ML estimates for known or invented materials (not simulated directly):

glassy Si0.69Sc0.31O0.828N0.678 by ML-r2SCAN with HSE06's shift (remark: a learned potential made the glass; this method failed a lab check) → predicted Tauc gap 4.45 eV
glassy 90.7CaO–9.3Y2O3 (mol%) by ML-r2SCAN with HSE06's shift (remark: a learned potential made the glass; this method failed a lab check) → predicted Tauc gap 4.46 eV
amorphous Hf61La39 oxynitride with 46% N by ML-r2SCAN with HSE06's shift (remark: a learned potential made the glass; this method failed a lab check) → predicted Tauc gap 3.21 eV
glassy Al0.94Ta0.06O1.003N0.371 by ML-r2SCAN with HSE06's shift (remark: a learned potential made the glass; this method failed a lab check) → predicted Tauc gap 4.50 eV
glassy 50.5La2O3–18.9Nb2O5–19.8ZnO–10.8Y2O3 (mol%) by ML-r2SCAN with HSE06's shift (remark: a learned potential made the glass; this method failed a lab check) → predicted Tauc gap 4.64 eV
glassy Ga8Ge5Te87 by ML-r2SCAN with HSE06's shift (remark: a learned potential made the glass; this method failed a lab check) → predicted Tauc gap 0.57 eV
amorphous As31Ge31Te38 by ML-r2SCAN with HSE06's shift (remark: a learned potential made the glass; this method failed a lab check) → predicted Tauc gap 0.53 eV
amorphous Si68La29Na3 oxynitride with 22% N by ML-r2SCAN with HSE06's shift (remark: a learned potential made the glass; this method failed a lab check) → predicted Tauc gap 5.11 eV